Learned estimates of DFT results for possibly hypothetical materials (not calculations).

Q: What does ML-r2SCAN give for GeAg3Rh3 in Pmmn?
A: The ρλ along the worst axis is 23.6 ×10⁻¹⁶ Ω m².

Q: What does ML-r2SCAN give for Zn$_{5}$W$_{5}$Si$_{6}$ in Cm, No. 8?
A: The ρλ along the worst axis is 67 ×10⁻¹⁶ Ω m².

Q: What does ML-r2SCAN give for NiPt$_{2}$Zn in I4/mmm, No. 139?
A: The ρλ along the worst axis is 11.1 ×10⁻¹⁶ Ω m².

Q: What does ML-r2SCAN give for Sc$_{18}$Pa$_{3}$Te$_{15}$As$_{7}$ in C2, No. 5?
A: The ρλ along the worst axis is 103 ×10⁻¹⁶ Ω m².

Q: What does ML-r2SCAN give for TaGaCoPt in Pmmm, No. 47?
A: The ρλ along the worst axis is 25.1 ×10⁻¹⁶ Ω m².

Task: estimate the ML-r2SCAN result for Sc$_{4}$RhLa$_{5}$ in C2/m, No. 12.
Answer: ρλ along the worst axis 33.5 ×10⁻¹⁶ Ω m²

Task: estimate the ML-r2SCAN result for CaScAuW in Amm2.
Answer: ρλ along the worst axis 38.9 ×10⁻¹⁶ Ω m²

Task: estimate the ML-r2SCAN result for LaZnAgSn$_{2}$ in P31m, No. 157.
Answer: ρλ along the worst axis 56 ×10⁻¹⁶ Ω m²

Task: estimate the ML-r2SCAN result for LaNiCu$_{2}$Ga in Imm2, No. 44.
Answer: ρλ along the worst axis 20.1 ×10⁻¹⁶ Ω m²

Q: What does ML-r2SCAN+rVV10 give for Bi$_{6}$CsTe$_{5}$ in C2/m, No. 12?
A: The ρλ along the worst axis is 48.3 ×10⁻¹⁶ Ω m².

Q: What does ML-r2SCAN give for Ba$_{2}$ZnIn$_{3}$Sn$_{4}$ in P$\bar{4}$m2, No. 115?
A: The ρλ along the worst axis is 182 ×10⁻¹⁶ Ω m².

Task: estimate the ML-r2SCAN result for Y$_{3}$MgZn$_{8}$ in R3m, No. 160.
Answer: ρλ along the worst axis 23.8 ×10⁻¹⁶ Ω m²

Q: What does ML-r2SCAN give for Ir$_{2}$Pt in C2/m, No. 12?
A: The ρλ along the worst axis is 6.8 ×10⁻¹⁶ Ω m².

Task: estimate the ML-r2SCAN result for Hf$_{4}$InGeC$_{2}$ in P$\bar{6}$m2, No. 187.
Answer: ρλ along the worst axis 38.4 ×10⁻¹⁶ Ω m²

Task: estimate the ML-r2SCAN result for Al$_{5}$Co$_{3}$Ge$_{5}$Os$_{2}$ in P3, No. 143.
Answer: ρλ along the worst axis 59 ×10⁻¹⁶ Ω m²

Task: estimate the ML-r2SCAN result for Mg$_{2}$Pd$_{4}$Rh$_{2}$B in I4/mmm, No. 139.
Answer: ρλ along the worst axis 11.9 ×10⁻¹⁶ Ω m²

Q: What does ML-r2SCAN give for Y$_{2}$NbRuSn$_{3}$Ge$_{2}$ in Amm2, No. 38?
A: The ρλ along the worst axis is 39.5 ×10⁻¹⁶ Ω m².

Q: What does ML-r2SCAN give for Ti$_{3}$Ga$_{4}$Ge$_{2}$ in Pm, No. 6?
A: The ρλ along the worst axis is 31.9 ×10⁻¹⁶ Ω m².

Q: What does ML-r2SCAN give for SrFeNi in Imma, No. 74?
A: The ρλ along the worst axis is 26.5 ×10⁻¹⁶ Ω m².

Q: What does ML-r2SCAN give for Hf$_{6}$ScZn$_{2}$Pd$_{3}$ in P$\bar{1}$, No. 2?
A: The ρλ along the worst axis is 30.1 ×10⁻¹⁶ Ω m².

Task: estimate the ML-r2SCAN result for Zr$_{5}$Sn$_{2}$Si in P1, No. 1.
Answer: ρλ along the worst axis 39.8 ×10⁻¹⁶ Ω m²

Task: estimate the ML-r2SCAN result for HoLa2Mg in I4/mmm.
Answer: ρλ along the worst axis 31.0 ×10⁻¹⁶ Ω m²

Q: What does ML-r2SCAN give for CrNi$_{3}$Al$_{2}$ in C2/m, No. 12?
A: The ρλ along the worst axis is 34.9 ×10⁻¹⁶ Ω m².

Task: estimate the ML-r2SCAN+U result for Sr$_{3}$Ti$_{2}$FeO$_{9}$ in P$\bar{3}$m1, No. 164.
Answer: ρλ along the worst axis 89 ×10⁻¹⁶ Ω m²

Task: estimate the ML-r2SCAN+rVV10 result for BaGe$_{2}$Bi in Cmcm, No. 63.
Answer: ρλ along the worst axis 72 ×10⁻¹⁶ Ω m²

Q: What does ML-r2SCAN give for Hf$_{3}$CuNi$_{2}$Pd$_{3}$Pt$_{3}$ in R$\bar{3}$m, No. 166?
A: The ρλ along the worst axis is 25.6 ×10⁻¹⁶ Ω m².

Task: estimate the ML-r2SCAN result for SrPdAgAl in R3m, No. 160.
Answer: ρλ along the worst axis 29.6 ×10⁻¹⁶ Ω m²

Q: What does ML-r2SCAN give for LaZr$_{10}$B$_{2}$N$_{8}$ in Cmmm, No. 65?
A: The ρλ along the worst axis is 32.4 ×10⁻¹⁶ Ω m².

Task: estimate the ML-r2SCAN result for Sr$_{2}$Cd$_{3}$Pd$_{2}$ in Cmmm, No. 65.
Answer: ρλ along the worst axis 22.3 ×10⁻¹⁶ Ω m²

Q: What does ML-r2SCAN give for Zr$_{2}$GePt in P4/mmm, No. 123?
A: The ρλ along the worst axis is 14.7 ×10⁻¹⁶ Ω m².

Task: estimate the ML-r2SCAN result for MgZrNbO6 in P-31c.
Answer: ρλ along the worst axis 48.0 ×10⁻¹⁶ Ω m²

Q: What does ML-r2SCAN give for Nb$_{3}$IrFe in C2/m, No. 12?
A: The ρλ along the worst axis is 20.9 ×10⁻¹⁶ Ω m².